Properties predicted by machine learning for known or invented materials

ML-r²SCAN with HSE06 band edges run on CuInO2 (R-3m), F replacing O (FO) (remark: further charges may be stable) finished: (+1/0) level relative to the valence band maximum = 1.59 eV
ML-r²SCAN with HSE06 band edges run on GaP (F-43m), P-on-Ga antisite (PGa) (remark: further charges may be stable) finished: (+1/0) level relative to the valence band maximum = 1.26 eV
ML-DD-RSH-CAM run on chalcopyrite-type CuN2P, Ni replacing Cu (NiCu) (remark: further charges may be stable) finished: (+1/0) level relative to the valence band maximum = 2.49 eV
ML-hybrid DFT (HSE06) run on BaCd3Te4 (P-43m), Dy on Ba's site (remark: further charges may be stable; 4f levels left out) finished: (+1/0) level relative to the valence band maximum = 1.70 eV
ML-hybrid DFT (HSE06) run on CaMg2N2 (P-3m1), interstitial Ca (Ca_i) (remark: further charges may be stable) finished: (+1/0) level relative to the valence band maximum = 3.25 eV
ML-hybrid DFT (HSE06) run on Ge3N10Sr5Ti2 (P1), interstitial N (N_i) (remark: further charges may be stable) finished: (+1/0) level relative to the valence band maximum = 1.08 eV
ML-hybrid DFT (HSE06) run on Ge2LiN3 (P312), As replacing N (AsN) (remark: further charges may be stable) finished: (+1/0) level relative to the valence band maximum = 1.03 eV
ML-r²SCAN with HSE06 band edges run on C17H15NO2S (P-1), interstitial O (O_i) (remark: further charges may be stable) finished: (+1/0) level relative to the valence band maximum = 0.32 eV
ML-DD-RSH-CAM run on Be3CaTe4 (P-43m), Ca-on-Te antisite (CaTe) (remark: further charges may be stable) finished: (+1/0) level relative to the valence band maximum = 2.00 eV
ML-r²SCAN with HSE06 band edges run on RuS2 (Pnnm), interstitial S (S_i) (remark: further charges may be stable) finished: (+1/0) level relative to the valence band maximum = 0.70 eV
ML-DD-RSH-CAM run on ordered Zn0.5Cd0.5S (Pmn21), S-on-Zn antisite (SZn) (remark: further charges may be stable) finished: (+1/0) level relative to the valence band maximum = 0.98 eV
ML-DD-RSH-CAM run on FrRbNaSb (P-3m1), Na on Fr's site (remark: further charges may be stable) finished: (+1/0) level relative to the valence band maximum = 0.25 eV
ML-DD-RSH-CAM run on P3Ru (P-1), O replacing P (OP) (remark: further charges may be stable) finished: (+1/0) level relative to the valence band maximum = 1.11 eV
ML-r²SCAN with HSE06 band edges run on Pt2SiSnTi2 (Pm), P replacing Si (PSi) (remark: further charges may be stable) finished: (+1/0) level relative to the valence band maximum = 1.34 eV
ML-r²SCAN with HSE06 band edges run on PSbSnZn (Cc), P-on-Sn antisite (PSn) (remark: further charges may be stable) finished: (+1/0) level relative to the valence band maximum = 0.68 eV
ML-hybrid DFT (HSE06) run on alpha-HfO8W2, Nb replacing Hf (NbHf) (remark: further charges may be stable) finished: (+1/0) level relative to the valence band maximum = 3.66 eV
ML-hybrid DFT (HSE06) run on LaLi3Se3 (R-3), F replacing Se (FSe) (remark: further charges may be stable) finished: (+1/0) level relative to the valence band maximum = 2.96 eV
ML-r²SCAN+rVV10 with HSE06 band edges run on AlBa2NSn (P21/m), Sn-on-N antisite (SnN) (remark: further charges may be stable) finished: (+1/0) level relative to the valence band maximum = 0.19 eV
ML-hybrid DFT (HSE06) run on RbSb (P212121), Sb-site vacancy (VSb) (remark: further charges may be stable) finished: (+1/0) level relative to the valence band maximum = 0.66 eV
ML-hybrid DFT (HSE06) run on HfO6V4 (P-31m), Mo replacing vanadium (Mo_V) (remark: further charges may be stable) finished: (+1/0) level relative to the valence band maximum = 1.56 eV
ML-r²SCAN+rVV10 with HSE06 band edges run on O3Te (Pnma), interstitial O (O_i) (remark: further charges may be stable) finished: (+1/0) level relative to the valence band maximum = 2.23 eV
ML-hybrid DFT (HSE06) run on MgTe (P63/mmc), Sr replacing Te (SrTe) (remark: further charges may be stable) finished: (+1/0) level relative to the valence band maximum = 1.39 eV
ML-r²SCAN with HSE06 band edges run on Cd2SnGeP4 (I-4), Zr on Cd's site (remark: further charges may be stable) finished: (+1/0) level relative to the valence band maximum = 1.26 eV
ML-r²SCAN with HSE06 band edges run on BaF6Zr (Cmme), O replacing F (OF) (remark: further charges may be stable) finished: (+1/0) level relative to the valence band maximum = 2.33 eV
ML-DD-RSH-CAM run on BeHg3Se4 (P-43m), Se-on-Hg antisite (SeHg) (remark: further charges may be stable) finished: (+1/0) level relative to the valence band maximum = 0.38 eV
ML-DD-RSH-CAM run on ordered MoSe1.5S0.5 (P3m1), Cl replacing S (ClS) (remark: further charges may be stable) finished: (+1/0) level relative to the valence band maximum = 0.85 eV
ML-r²SCAN with HSE06 band edges run on Ca4O19P6 (P-1), F replacing O (FO) (remark: further charges may be stable) finished: (+1/0) level relative to the valence band maximum = 4.65 eV
ML-r²SCAN with HSE06 band edges run on SSeW (Cm), S-site vacancy (VS) (remark: further charges may be stable) finished: (+1/0) level relative to the valence band maximum = 0.31 eV
ML-hybrid DFT (HSE06) run on Cu6TaNbSe8 (F-43m), F on Se's site (remark: further charges may be stable) finished: (+1/0) level relative to the valence band maximum = 1.48 eV
ML-r²SCAN+rVV10 with HSE06 band edges run on Cu2Ge2SeTe3 (C2), Mg replacing Cu (MgCu) (remark: further charges may be stable) finished: (+1/0) level relative to the valence band maximum = 0.51 eV
ML-hybrid DFT (HSE06) run on diamond (C), N at a substitutional site (NC) (remark: further charges may be stable) finished: (+1/0) level relative to the valence band maximum = 3.35 eV
ML-DD-RSH-CAM run on N6RbSc3Ti2 (P-3m1), Si replacing N (SiN) (remark: further charges may be stable) finished: (+1/0) level relative to the valence band maximum = 1.03 eV